Estimates for ideal, clean interfaces

Ta2Te3(20-1) (C2/m) with a HfSi(210) (Pnma) overlayer | surrogate r²SCAN+rVV10 | work of separation 0.73 J/m²
Mo(110) on Na2O(110) (antifluorite structure) | surrogate r²SCAN+rVV10 (remark: this method failed a lab check: a work of adhesion's change between two substrates) | work of separation 1.51 J/m²
MoSe2(0001) (P63/mmc) with a Li(100) (Im-3m) overlayer | surrogate r²SCAN+rVV10 (remark: this method failed a lab check: work of separation) | work of separation 0.93 J/m²
TaN(10-11) (P-6m2) with a TmMg(100) (Pm-3m) overlayer | surrogate r²SCAN+rVV10 | work of separation 3.51 J/m²
Fm-3m La(100) on Pbcn FeAl3Si2(001) | surrogate r²SCAN+rVV10 | work of separation 3 J/m²
Pnma CuSbS2(001) on Pnma GeSe(100) | surrogate r²SCAN+rVV10 | work of separation 0.38 J/m²
CdS(100) (F-43m) with a SrSnO3(101) (Pnma) overlayer | surrogate r²SCAN+rVV10 | work of separation 1.36 J/m²
ZrRh3(110) (Pm-3m) with an ErMg(100) (Pm-3m) overlayer | surrogate r²SCAN+rVV10 | work of separation 4.4 J/m²
Rh(001) deposited on Ti-terminated Ti5Si3(0001) | surrogate r²SCAN+rVV10 (remark: this method has passed no lab check, and failed one on pairs that react) | work of separation 5.59 J/m²
Fm-3m Cu(111) on F-43m GaN(111)A | surrogate r²SCAN+rVV10 (remark: this method failed a lab check: work of separation) | work of separation 2.89 J/m²
InF3(01-12) (R-3c) with a CaP(10-10) (P-62m) overlayer | surrogate r²SCAN+rVV10 | work of separation 2.11 J/m²
BaNb4O6(001) (P4/mmm) with a Na(110) (Im-3m) overlayer | surrogate r²SCAN+rVV10 | work of separation 1.17 J/m²
Lu(10-10) (P63/mmc) with a Nb3Te(100) (Pm-3n) overlayer | surrogate r²SCAN+rVV10 | work of separation 3.39 J/m²
Nb3Si2(110) (P4/mbm) with a FeNi3(110) (Pm-3m) overlayer | surrogate r²SCAN+rVV10 | work of separation 5.15 J/m²
Cmcm Pd3S(001) on R-3m Bi2Te2S(0001) | surrogate r²SCAN+rVV10 (remark: this method failed a lab check: work of separation) | work of separation 1.26 J/m²
R-3 ZnGeO3(0001) on F-43m GaSb(111)B | surrogate r²SCAN+rVV10 | work of separation 0.96 J/m²